Estimates from a network trained on simulations for possibly hypothetical materials.

Calculations on a-Nb0.51Y0.26B0.23O1.316N0.462 with ML-r2SCAN+rVV10 (remark: a learned potential made the glass) yield a mass density of 4.76 g/cm^3.
With ML-r2SCAN+rVV10 with HSE06 band edges, we obtain for In(001)/1L-SnS (remark: this method failed a lab check) a Schottky barrier to the conduction band of 0.81 eV.
With ML-HSE06 on a learned potential's paths, we obtain for La vacancy (Va(La)) diffusion in orthorhombic La2WO5(O2) (P212121) (ion charge: 3, path: the easiest) a migration barrier of 1.75 eV.
Calculations on the Ni3Sn4/AlP(001) contact with ML-r2SCAN with HSE06 band edges (remark: this method failed a lab check) yield a Schottky barrier to the conduction band of 0.81 eV.